These calculated values have been blurred a little, so none is exact

- 4H-SiC, C monovacancy (VC): approximate HSE06 (-/2-) double acceptor level above the valence band 2.72 eV
- monoclinic ZrO2 (P21/c), N on O's site: approximate HSE06 (5+/4+) transition level above the valence band 0.38 eV